# A fitted model's guesses for possibly hypothetical materials

formula & space group & system & theory & remark & result \\
\hline
SrZrGe2O7 & P21/c & - & ML-DFT-r2SCAN & - & bulk modulus K 91 GPa \\
CaBi2 on Ge(111) & - & - & ML-r2SCAN with HSE06 band edges & this method failed a lab check & Φ_Bn 0.5 eV \\
Hf2MnPd2 & Immm & - & ML-DFT-r2SCAN & - & formation energy -0.5 eV/atom \\
amorphous Zr62La27Ti11 oxide & - & - & ML-DFT-r2SCAN & a learned potential made the glass & ε(0) 24 \\
Sc2SiS & R-3m & (0001) face & ML-RPBE & - & energy of hydrogen adsorption with the revised Perdew–Burke–Ernzerhof (RPBE) functional -0.3 eV \\
Ba4Nb3F20 & Pmm2 & - & ML-DFT-r2SCAN & - & bulk modulus K 51 GPa \\
LaPt2 (111)/copper zinc germanium selenide (101) junction & - & - & ML-r2SCAN+rVV10 & this method failed a lab check & work of interfacial separation 2.4 J m⁻² \\
B18H16Se2 & P-3m1 & - & ML-r2SCAN+rVV10 & - & estimated band-gap energy 4.3 eV \\
rubidium hexafluorophosphate (RbPF6) & R-3 & (10-10) face, from the bulk band edges & ML-DFT-r2SCAN & - & VBM depth below vacuum 9.5 eV \\
amorphous B39Al31Si30 oxide & - & - & ML-r2SCAN with HSE06's shift & a learned potential made the glass; this method failed a lab check & estimated Tauc-plot optical bandgap 7.0 eV \\
Fe2GaGe2Si & Pmma & (0 0 1) face & ML-DFT-r2SCAN & - & WF 4.5 eV \\
interface of calcium stannate with K0.5Na0.5SbO3 on LaAl0.5Y0.5O3(001) & - & - & an ML model of a dielectric-dependent hybrid+SOC & this method failed a lab check & conduction band offset ΔE_c (positive if lower in CaSnO3) -2.4 eV \\
Sr18Mg2Al7In9Ni18 & P-4m2 & - & ML-DFT-HSE06 & - & estimated band-gap energy 0.0 eV \\
amorphous Ge31Te39S30 & - & - & ML-DFT-r2SCAN & a learned potential made the glass & ε(0) 15 \\
In2WN4 & P312 & V_{N}, under the most favorable growth conditions for the defect & ML-r2SCAN with HSE06 band edges & further charges may be stable & ΔH_f (E_F = E_VBM + E_g/2) 1.2 eV \\
bismuth tantalate (BiTaO4) & P2/c & Bi_{i} & ML-DFT-HSE06 & further charges may be stable & (0/1-) CTL above the VBM 3.2 eV \\
ordered inverse spinel magnesium orthotitanate & - & - & ML-r2SCAN, quasi-harmonic to first order & - & mean linear thermal expansion coefficient at 300 K from r2SCAN 8 ppm/K \\
La3MgZr6Fe7Ni8 & R3m & - & ML-DFT-r2SCAN & - & formation energy -0.2 eV/atom \\
SrTh(CN2)3 & R3 & (01-12) face & ML-DFT-r2SCAN & - & surface energy per unit area 0.5 J m⁻² \\
Hf6Sc2ZnN7 & P4/mmm & (1 0 3) face & an ML model of the study of adsorption in HSE06+D4 (starting from r2SCAN's structures) & - & OH adsorption energy (HSE06+D4) -2.1 eV \\
Hf2Te2Se & Imm2 & (0 1 0) face & ML-RPBE & - & energy of nitrogen adsorption with the revised Perdew–Burke–Ernzerhof (RPBE) functional -0.7 eV \\
interface of cadmium selenide with HgZnTe (Hg fraction 0.0625) on GaSb(001) & - & - & ML-HSE06+SOC & this method failed a lab check & conduction band offset ΔE_c (positive if lower in CdSe) 1.2 eV \\
single-layer platinum ditelluride on a HfSiS electrode & - & - & ML-r2SCAN+rVV10 & - & work of separation without relaxation 0.3 J m⁻² \\
amorphous In7Te93 & - & - & ML-r2SCAN with HSE06's shift & a learned potential made the glass; this method failed a lab check & estimated Tauc-plot optical bandgap 0.5 eV \\